Estimates for ideal, clean interfaces

Ca(100) [Fm-3m] on top of LaOCl(001) [P4/nmm] / ML-predicted r²SCAN+rVV10 (remark: this method failed a lab check: work of separation) / work per unit area to separate the interface into two free surfaces 0.47 J m-2
ZrC(100) [Fm-3m] on top of LuPd(110) [Pm-3m] / ML-predicted r²SCAN+rVV10 / work per unit area to separate the interface into two free surfaces 2.35 J m-2
Al(111) [Fm-3m] on top of Nb<sub>6</sub>C<sub>5</sub>(11-1) [C2/m] / ML-predicted r²SCAN+rVV10 / work per unit area to separate the interface into two free surfaces 3.11 J m-2
Sr<sub>3</sub>SnO(100) [Pm-3m] on top of TeO<sub>3</sub>(01-12) [R-3c] / ML-predicted r²SCAN+rVV10 (remark: this method failed a lab check: work of separation) / work per unit area to separate the interface into two free surfaces 5.23 J m-2
BaF<sub>2</sub>(110) with a TiN(001) overlayer / ML-predicted r²SCAN+rVV10 (remark: this method failed a lab check: a work of adhesion's change between two substrates) / reversible work per unit area to separate the interface into two free surfaces 0.58 J m-2
Hf<sub>2</sub>Ge(112) [I4/mcm] on top of Cu<sub>3</sub>Al(100) [Pmmn] / ML-predicted r²SCAN+rVV10 / work per unit area to separate the interface into two free surfaces 3.12 J m-2
Pm-3m RuAl(110) on Fm-3m Rb2O(100) / ML-predicted r²SCAN+rVV10 (remark: this method failed a lab check: work of separation) / work per unit area to separate the interface into two free surfaces 0.55 J m-2
Fd-3m SrPd2(100) on P4/mmm FeNi(100) / ML-predicted r²SCAN+rVV10 / work per unit area to separate the interface into two free surfaces 2.68 J m-2
TaAs<sub>2</sub>(10-1) [C2/m] on top of Hf<sub>2</sub>Si(101) [I4/mcm] / ML-predicted r²SCAN+rVV10 / work per unit area to separate the interface into two free surfaces 2.52 J m-2
P-62m Pt2Ge(10-11) on I4/mmm Bi2O2Te(101) / ML-predicted r²SCAN+rVV10 (remark: this method failed a lab check: work of separation) / work per unit area to separate the interface into two free surfaces 1.21 J m-2
I4/mmm HfH2(112) on Fm-3m Cu(100) / ML-predicted r²SCAN+rVV10 / work per unit area to separate the interface into two free surfaces 2.3 J m-2
ZrAl<sub>3</sub>(001) [I4/mmm] on top of CdTe(100) [F-43m] / ML-predicted r²SCAN+rVV10 (remark: this method failed a lab check: work of separation) / work per unit area to separate the interface into two free surfaces 1.19 J m-2